Surrogate-model predictions

According to ML-HSE, C on N's site next to Hf on Ga's site in wurtzite GaN in P63mc (remark: shallow levels aren't counted) has a charge-state transition level (0/+) under the CBM of 2.88 eV. According to ML-HSE, Be on Si's site next to interstitial vanadium (V, which isn't a vacancy) in 4H-SiC in P63mc (remark: shallow levels aren't counted) has a charge-state transition level (0/+) under the CBM of 1.74 eV. According to ML-estimated HSE, Sc on C's site next to interstitial N in C in Fd-3m (remark: shallow levels aren't counted) has a charge-state transition level (0/+) under the CBM of 4.08 eV.